Machine-learning estimates, not calculations

Formula, Method, Remark, Work per unit area to separate the interface into two free surfaces [J/m^2]
I-42m V3S(110) on Im-3m Mo(100), estimated r²SCAN+rVV10, -, 5.35
dicobalt boride (110) (I4/mcm) on an iron(110) (Im-3m) substrate, estimated r²SCAN+rVV10, -, 4.8
P4/mmm MnGa(001) on F-43m BN(110), estimated r²SCAN+rVV10, this method failed a lab check: work of separation, 2.26
lutetium titanate (100) (Fd-3m) on a potassium tetrachloroplatinate (001) (P4/mmm) substrate, estimated r²SCAN+rVV10, -, 0.77
indium monotelluride (110) (Fm-3m) on a calcium telluride (100) (Fm-3m) substrate, estimated r²SCAN+rVV10, this method failed a lab check: work of separation, 0.42
KLaO2(0001) (R-3m) on a BaAgSb(10-12) (P63/mmc) substrate, estimated r²SCAN+rVV10, -, 0.26
titanium diantimonide (101) (I4/mcm) on a calcium fluoride (111) (Fm-3m) substrate, estimated r²SCAN+rVV10, this method failed a lab check: work of separation, 0.68
neodymium antimonide (100) (Fm-3m) on a scandium niobate (010) (P2/c) substrate, estimated r²SCAN+rVV10, this method failed a lab check: work of separation, 0.67
sodium(110) (Im-3m) on a zinc oxide (11-20) (P63mc) substrate, estimated r²SCAN+rVV10, this method failed a lab check: work of separation, 0.96
aluminum antimonide (110) (F-43m) on a Ca4P2O(001) (I4/mmm) substrate, estimated r²SCAN+rVV10, -, 0.65
Pbcn W2C(010) on Pm-3m CsPbBr3(110), estimated r²SCAN+rVV10, this method failed a lab check: work of separation, 1.64
platinum silicide (101) (Pnma) on a divanadium carbide (010) (Pbcn) substrate, estimated r²SCAN+rVV10, -, 3.81